Surrogate-model predictions

ML-r2SCAN+rVV10 predicts that the hexagonal Mo2GaC(0001)/hexagonal LaCu2(10-11) interface has a work of separation of 3.34 J/m².
ML-r2SCAN+rVV10 gives the bcc molybdenum(110)/β-Ba2TiO4(010) interface (remark: this method failed a lab check: work of separation) a work of separation of 0.74 J/m².
ML-r2SCAN+rVV10 gives the L12 CuAu3(100)/orthorhombic Pd7Se4(010) interface a work of separation of 2.49 J/m².
ML-r2SCAN+rVV10 predicts that the hexagonal niobium disilicide (0001)/D88 pentatitanium trisilicide (0001) interface has a work of separation of 3.54 J/m².
ML-r2SCAN+rVV10 gives the half-Heusler niobium iron antimonide (110)/orthorhombic lead zirconate (100) interface a work of separation of 1.09 J/m².
ML-r2SCAN+rVV10 gives TiAl(101) on O-ended PtCoO2(01−11) (delafossite structure) (remark: this method has passed no lab check, and failed one on pairs that react) a work of separation of 4.55 J/m².
ML-r2SCAN+rVV10 predicts that R-3m Ba2PCl(0001) on P-3m1 SnSe2(0001) has a work of separation of 0.19 J/m².
ML-r2SCAN+rVV10 predicts that the hexagonal PtSb(10-10)/α-GaGeTe(0001) interface (remark: this method failed a lab check: work of separation) has a work of separation of 0.25 J/m².